Estimated by a model fitted to DFT

With surrogate r2SCAN, we obtain for vacancy-assisted Zn on Mo sites (with V_Mo) in Mo (space group Im-3m) (bcc) a rate-limiting migration barrier of 1.53 eV.
With surrogate r2SCAN, we obtain for Ta on Ge moving with a neighbouring V_Ge [0] in germanium an energy barrier for diffusion (excluding formation) of 1.6 eV.
Calculations on N migration by the interstitial mechanism in SrTiO3 (space group I4/mcm) (tetragonal, charge -3) with ML-estimated r2SCAN yield a hopping barrier for long-range diffusion of 1.55 eV.
With estimated HSE06, we obtain for vacancy-mediated Ta_B (V_B partner) carrying total charge -1 in zinc-blende BAs a migration energy of 3.86 eV.